Estimated by a model fitted to DFT

| crystal | functional | ideal work of separation (W<sub>sep</sub>) [J m⁻²] |
|---|---|---|
| Fm-3m Au(111) on Pm-3m LuMg(111) | ML-estimated r²SCAN+rVV10 | 3.62 |
| SiC(100) (F-43m) on SrAgP(10-14) | ML-estimated r²SCAN+rVV10 | 2.91 |